Neural-network predictions for real and hypothetical materials.

When Al0.375Ga0.625As0.375Sb0.625/GaAs0.5625Sb0.4375 on InP(001) is calculated with ML-HSE06 with spin–orbit coupling (remark: this method failed a lab check), the CBO (second layer − the first layer) is -0.46 eV. We ran ML-HSE06 with spin–orbit coupling on Ge0.90625Sn0.09375/Si0.375Ge0.625 on Si0.59375Ge0.40625(001) (remark: this method failed a lab check) and found that its CBO (second layer − the first layer) is -0.06 eV. We ran ML-HSE06 with spin–orbit coupling on GaAs0.875Sb0.125/Ge0.9375Sn0.0625, pseudomorphic on Si0.6875Ge0.3125(001) (remark: this method failed a lab check) and found that its CBO (second layer − the first layer) is -0.02 eV. When MgS0.1875Te0.8125/Cd0.5625Mg0.4375Se0.3125Te0.6875, pseudomorphic on CdTe(001) is calculated with ML-HSE06 with spin–orbit coupling (remark: this method failed a lab check), the CBO (second layer − the first layer) is -0.68 eV.